{"compound": "cubic C3H3AgMnO6", "space_group": "P213, #198", "method": "ML-HSE06", "electronic permittivity": 2.51}
{"compound": "non-crystalline SiMgON (28.2 at.% Si, 12.6 at.% Mg, 39.7 at.% O and 19.5 at.% N)", "method": "ML-HSE06", "remark": "a learned potential made the glass", "predicted gap with tail states [eV]": 4.35}
{"compound": "rhombohedral Ba4Co2RuO8", "space_group": "R3m, #160", "method": "ML-r2SCAN+U", "remark": "without LO-TO splitting", "highest zone-center phonon frequency [cm-1]": 659}
{"compound": "(201) tetragonal AlNb2Ga2 surface", "space_group": "P4/mbm, #127", "method": "ML-r²SCAN", "work function [eV]": 4.50}
{"compound": "non-crystalline silicon barium phosphorus oxide (Si0.78Ba0.13P0.09O1.915)", "method": "ML-r2SCAN+rVV10", "remark": "a learned potential made the glass", "density [g/cm³]": 2.76}
{"compound": "orthorhombic NbVNiTe6", "space_group": "Amm2, #38", "method": "ML-HSE06", "predicted band gap [eV]": 0.00}
{"compound": "orthorhombic ordered W0.5Mo0.5S2", "space_group": "Cmm2, #35", "system": "molybdenum–tungsten anti-site defect pair, charge: 0", "method": "ML-r2SCAN+rVV10", "energy to exchange two nearby atoms [eV]": -0.03}
{"compound": "orthorhombic CaAl2O4", "space_group": "Pnma, #62", "method": "ML-r2SCAN+U", "bulk modulus [GPa]": 203}
{"compound": "triclinic Hf6CoBr10", "space_group": "P-1, #2", "method": "ML-r2SCAN+rVV10", "mean electron effective mass [m_e]": 6.2}
{"compound": "Ba6BiSb2As", "space_group": "P21/c", "system": "interstitial Ba, in the growth that favours it most", "method": "ML-r2SCAN+rVV10 with HSE06 band edges", "remark": "further charges may be stable", "formation energy with Fermi level in mid gap [eV]": 0.31}
{"compound": "orthorhombic Sr2In2O5", "space_group": "Ima2, #46", "system": "Sr vacancy (V_Sr) diffusion, ion charge: 2, path: the easiest", "method": "ML-HSE06 on a learned potential's paths", "migration barrier [eV]": 1.55}
{"compound": "orthorhombic Ba5Ce6Al6In10", "space_group": "F222, #22", "method": "ML-r²SCAN", "plasma frequency [eV]": 1.40}
{"compound": "Cs2K3Li5Mo5O20", "space_group": "F-43m", "system": "(110) surface", "method": "ML-r²SCAN", "ionization energy [eV]": 6.52}
{"compound": "BaMgSnAs2", "space_group": "Cmc21", "method": "ML-r²SCAN", "electronic permittivity by r2SCAN": 10.5}
{"compound": "K2O(111) (Fm-3m)/CuAlTe2(001) (I-42d) heterointerface", "method": "ML-r2SCAN+rVV10 with HSE06 band edges", "valence offset (film less substrate) [eV]": 0.45}
{"compound": "monoclinic Sc6BiAs2P3", "space_group": "C2/m, #12", "method": "ML-r²SCAN", "formation energy [eV/atom]": -1.48}
{"compound": "P63mc BeO(11-20) on P42/mnm TiO2(110)", "method": "ML-r2SCAN+rVV10 with HSE06 band edges", "valence offset (film less substrate) [eV]": -0.30}
{"compound": "Na3TlPt2Au4", "space_group": "C2", "method": "ML-r2SCAN+rVV10", "predicted band gap [eV]": 0.00}
{"compound": "YAu on a β-Ga2O3(100) substrate", "method": "ML-r2SCAN with HSE06 band edges", "remark": "this method failed a lab check", "electron barrier [eV]": 0.04}
{"compound": "Ge4Se9", "space_group": "Pca21", "system": "F on Se's site, in the growth that favours it most", "method": "ML-r2SCAN+rVV10 with HSE06 band edges", "remark": "further charges may be stable", "formation energy with Fermi level in mid gap [eV]": 1.32}
{"compound": "In0.625Ga0.375As0.9375P0.0625/In0.8125Al0.1875As0.75P0.25 heterostructure on InP(001)", "method": "ML-HSE06+SOC", "remark": "this method failed a lab check", "hole barrier from the first layer into the second [eV]": 0.14}
{"compound": "non-crystalline lead germanium oxide (Ge/(Pb+Ge) = 0.45)", "method": "ML-r²SCAN", "remark": "a learned potential made the glass", "static dielectric constant": 15.5}
{"compound": "trigonal HfTlCr5TeSe9", "space_group": "P3m1, #156", "method": "ML-HSE06", "predicted band gap [eV]": 0.17}
{"compound": "triclinic C8H36N4O16P4", "space_group": "P-1, #2", "method": "ML-G0W0 with spin-orbit coupling", "predicted band gap [eV]": 9.53}